Predictions of a model fitted to DFT for possibly hypothetical materials (not simulated directly)

[ML-r2SCAN+rVV10] Fr4GeTeSe7 (I4), at 300 kelvin: isotopically pure lattice thermal conductivity = 0.272 W/(m K)
[ML-r2SCAN+D3] glassy Ge26Sb23Se51 (remark: a learned potential made the glass): formation energy = -0.12 eV/atom
[ML-r2SCAN] Rb2Sc2B2TeO10 (I4_1md): formation energy = -2.54 eV/atom
[an ML model of the study of a defect (r2SCAN, against HSE06's band edges)] BeCN2 (I-4m2), hydrogen interstitial (remark: further charges may be stable): defect's formation energy in mid-gap, under the growth that favours it = 1.94 eV
[ML-r2SCAN] In12Ga3Sb (P4/mmm): plasma frequency = 8.00 eV
[ML-r2SCAN+rVV10] monolayer SnS2 on HfTe2: unrelaxed work of separation = 0.21 J/m²
[ML-r2SCAN+rVV10] Zn17C3SO7 (P3m1): bulk modulus = 109 GPa
[ML-r2SCAN] Zr3BTe (Cmcm): bulk modulus = 123 GPa
[ML-r2SCAN] ThSiSeS3 (C2), (100) surface: ionization energy = 6.37 eV
[ML-G0W0 with spin-orbit coupling] Sr2CdRu2O8 (P2_13): predicted band gap = 2.10 eV
[ML-r2SCAN] Sr2PtGe2 (Immm): formation energy = -0.80 eV/atom
[ML-r2SCAN+rVV10 with HSE06 band edges] NaCl(110) covered by Ba(110): electron barrier = 0.83 eV